# Learned estimates of DFT results for materials that may not exist

amorphous ScSmO3 on GaSb
functional: ML-r²SCAN with hybrid band edges
remark: a learned potential made the glass; this method failed a lab check; 4f levels left out
conduction band lineup (insulator measured from the semiconductor): 2.18 eV